1. intermetallic Sr5Mg4Ga (space group P4/mmm): ML-r2SCAN width of the hyperbolic frequency range 0.00 eV
2. V7Zn6Fe7Ir8Pt7 (space group R3m): ML-r2SCAN width of the hyperbolic frequency range 0.00 eV